Estimates from a network trained on simulations for real and hypothetical materials:

With ML-r²SCAN+rVV10, we obtain for orthorhombic CuBiSrS3 [Pnma] a bulk modulus B0 of 57 GPa.

Calculations on orthorhombic AlPtHo [Pnma] with ML-r2SCAN yield a bulk modulus B0 of 125 GPa.

Calculations on Mg6Ti3GaPd2 [R-3m] with ML-r2SCAN yield a ΔEf of -0.27 eV atom⁻¹.

Calculations on a palladium monosilicide (011)/germanium selenide (100) stack, fit 2 with ML-r²SCAN+rVV10 with HSE06 band edges (remark: this method failed a lab check) yield a barrier height ΦBn of 0.57 eV.

With ML-DD-RSH-CAM, we obtain for an antimony dopant on a tellurium site (SbTe) in rhombohedral indium(II) telluride (InTe) [R-3m] (remark: further charges may be stable) an acceptor ionization energy (0/-) of 0.03 eV.

Calculations on the strontium monosilicide–gallium nitride (0001) interface with ML-r2SCAN yield a specific interface energy γi of 1.01 J/m2.

With ML-r2SCAN, we obtain for the tantalum carbide–zinc oxide (0001) interface a specific interface energy γi of -1.82 J/m2.

With ML-r²SCAN+rVV10, we obtain for tetragonal ordered Na2Se0.5S0.5(1 1 0) surface [P4/mmm] (from the bulk band edges) an E_vac − E_VBM of 4.65 eV.